Within ML-DFT (r2SCAN), crystalline VNb in contact with a-HfO2, interfacial oxygen 7 nm⁻² (remark: a learned potential made the glass; this method failed a lab check) is found to have an effective work function (EWF) of 4.03 eV. the Ta2Se/1L-WSi2N4 junction was studied in ML-r2SCAN+rVV10 with HSE06 band edges (remark: this method failed a lab check), where its n-type barrier height equals 0.84 eV. The (010) surface of MnBi3O8 (Cmmm) was studied in ML-r2SCAN+rVV10, where its E_surf equals 0.48 J/m². Ta2MoO7 (#164) was studied in ML-r2SCAN+rVV10 (remark: without LO-TO splitting), where its highest Γ-point phonon frequency equals 868 1/cm. Within ML-r2SCAN+rVV10, Ta3In2Se2O12 (P1) (at 300 K) is found to have a κ_L (isotopically pure) of 2.27 W m-1 K-1. cubic TiN (100) with a hexagonal CdBr2 (0001) [4H polytype] overlayer, lattice match 2 was studied in ML-r2SCAN+rVV10 (remark: this method failed a lab check), where its work of separation W_sep equals 0.45 J/m². the tetragonal Hf5Te4 (100)/orthorhombic GeS (100) interface, lattice match 2 was studied in ML-r2SCAN+rVV10 with HSE06 band edges (remark: this method failed a lab check), where its n-type barrier height equals 0.55 eV. Ge13Se87 glass was studied in ML-r2SCAN+D3 (remark: a learned potential made the glass), where its formation energy equals -0.02 eV per atom. Within ML-hybrid DFT (HSE06), the (001) surface of AcBi2O4Br (P4/mmm) (from the bulk band edges) is found to have an ionization energy of 7.26 eV. Na2LiYIn2S6 (#12) was studied in ML-r2SCAN+rVV10, where its predicted VBM–CBM gap equals 2.47 eV. Within ML-DFT (r2SCAN), ZrNb2As2 (#166) is found to have a heat of formation of -0.82 eV per atom. A dilute Ge impurity in Al (aluminum) (#139) was studied in ML-DFT (r2SCAN), where its dissolution energy from the elemental solute equals 0.63 eV. Within ML-DFT (r2SCAN), a dilute P impurity in Cu (copper) (#191) is found to have a dissolution energy from the elemental solute of 0.10 eV. TlSr2IrO6 (#2) was studied in ML-DFT (r2SCAN), where its shear modulus equals 34.0 GPa. Cl on S's site in Ag2HgSnTe3S (Cm) was studied in ML-hybrid DFT (HSE06) (remark: further charges may be stable), where its (+/0) level relative to the valence band maximum equals 0.50 eV. CsRb3O2 (#224) was studied in ML-HSE06, on the structure from r2SCAN+rVV10, where its high-frequency dielectric constant (HSE06) equals 3.17. AlIn2 (I4/mcm) was studied in ML-DFT (r2SCAN), where its ρ(300 K) equals 10.5 uOhm cm. Within ML-hybrid DFT (HSE06), As21Ge72S7 glass (remark: a learned potential made the glass) is found to have a predicted energy gap excluding band tails of 1.52 eV. Within ML-r2SCAN+rVV10, Be3In2Te6 (#146) (calculated at 300 K) is found to have a κ_L (isotopically pure) of 4.9 W m-1 K-1. Lu4Mg2P3O15 (#25) was studied in ML-r2SCAN+U, where its heat of formation equals -3.29 eV per atom. BaCdGeSe4 (#40) was studied in ML-DFT (r2SCAN), where its high-frequency dielectric constant ε_∞ (r2SCAN) equals 5.67. Within ML-hybrid DFT (HSE06), the (110) surface of AgInS2 (Pna21) (from the bulk band edges) is found to have an ionization energy of 6.56 eV. Within ML-DFT (r2SCAN), Cd and P on each other's sites in Cs7Cd4InP4 (Fm-3m) (charge: 0) is found to have an energy cost of swapping two nearby atoms of 1.32 eV. Rb3LaF6 (#14) was studied in ML-DFT (r2SCAN), where its high-frequency relative permittivity equals 2.02.